Machine-learning estimates, not calculations

Within surrogate r2SCAN+rVV10, Cr$_{3}$C$_{2}$ (001) [Pnma]/ScAs (100) [Fm-3m] is found to have a separation work of 2.89 J/m2. PdGe (011) [Pnma]/PdSi (011) [Pnma] was studied in surrogate r2SCAN+rVV10, where its separation work equals 2.65 J/m2.